Rough figures, taken from calculations and perturbed at random

compound; symmetry; case; theory; remark; result
HfO2; -; interstitial H in the -1 charge state, polar orthorhombic; approximate r2SCAN; -; migration barrier (along [1 0 0]) 1.25 eV
germanium; -; Ga on Ge moving with a neighbouring V_Ge in charge state -2, unpaired electrons: 1; approximate HSE06; "The final single points moved r2SCAN's barrier by -0.14 eV, so it depends on the k-points, or on which electronic state a run finds; At the lowest form or the saddle a carrier is only weakly bound, and spreads over much of the supercell; The program warned of excitonic_instability at the lowest form or on the highest hop, so an electronic state may not be the lowest"; kinetic barrier to long-range diffusion (in all three dimensions) 0.08 eV
SiO2; P3221; interstitial Au diffusion, α-quartz, charge +1; approximate r2SCAN; -; migration enthalpy (along [0 0 1]) 0.48 eV
Si3N4; P63/m; Ge migration by the interstitial mechanism, β-phase, charge 0; approximate HSE06; -; migration barrier (along [0 0 1]) 0.07 eV
SiC; P63mc; interstitial F diffusion, 4H, charge +1; approximate HSE06; -; energy barrier for diffusion (excluding formation) (within the (0 0 1) plane) 1.97 eV
Al2O3; -; +5 state of Sb_i, θ-phase; approximate HSE06; -; energy barrier for diffusion (excluding formation) (along [0 1 0]) 2.51 eV
ZnS; F-43m; O hopping via vacancies, zinc-blende, on S's site, paired with a vacancy of S, charge 0; approximate r2SCAN; -; kinetic barrier to long-range diffusion (in all three dimensions) 3.06 eV
GaN; -; interstitial Sb with charge +3, wurtzite; approximate r2SCAN; In r2SCAN another form that isn't compact lies up to 0.1 eV below the one that the barrier counts from; migration barrier (within the (0 0 1) plane) 1.3 eV